Surrogate-model predictions

ML-r2SCAN predicts that He_i diffusion in rock-salt TiC has a migration barrier of 1.43 eV.
ML-estimated HSE06 gives a Si-on-C antisite defect paired with Si-site Sr in 4H-SiC a pairing energy for Si_C^0 + Sr_Si^-2 ⇌ (Si_C–Sr_Si)^-2 (positive means attraction) of -0.13 eV.
ML-estimated HSE06 predicts that Be-site In paired with a N interstitial defect in bromellite (BeO) (remark: shallow levels aren't counted) has a (−2/−3) triple acceptor level below the conduction band of 0.56 eV.
surrogate HSE06 gives Zn-site Ca paired with a F interstitial defect in InGaZnO4 in P2/m (compositionally ordered alloy) a pairing energy for neutral defects (positive means attraction) of 0.58 eV.
estimated HSE06 gives Sn on Ga's site next to a vacancy of Ga in zinc-blende GaP in F-43m a pairing energy for neutral defects (positive means attraction) of 2.26 eV.
ML-HSE06 gives Te on O's site next to a vacancy of Hf in monoclinic HfO2 in P21/c (remark: shallow levels aren't counted) a (+2/0) transition level above the valence band of 2.46 eV.
ML-estimated HSE06 predicts that S-site Cl paired with S-site O in 2H-MoS2 in P6_3/mmc (remark: shallow levels aren't counted) has a (+1/0) donor level above the valence band of 0.88 eV.
ML-predicted r2SCAN predicts that Mo_i diffusion in wurtzite GaN (neutral) has a migration barrier of 1.7 eV.
surrogate HSE06 predicts that C on N's site next to interstitial vanadium (V, which isn't a vacancy) in Si2N2O in Cmc21 has a pairing energy for C_N^0 + vanadium_i^+2 ⇌ (C_N–vanadium_i)^+2 (positive means attraction) of 1.79 eV.
estimated HSE06 predicts that Ca-vacancy-assisted migration of Ca-site Sc in fluorite-type CaF2 (-1 charge state) has a migration barrier of 2.49 eV.
ML-predicted HSE06 predicts that Al-site Be paired with Al-site La in corundum (Al2O3) has a pairing energy for Be_Al^+1 + La_Al^+1 ⇌ (Be_Al–La_Al)^+2 (positive means attraction) of 1.05 eV.
estimated HSE06 predicts that Si-site La paired with Si-site Sn in beta-Si3N4 has a pairing energy for neutral defects (positive means attraction) of 0.17 eV.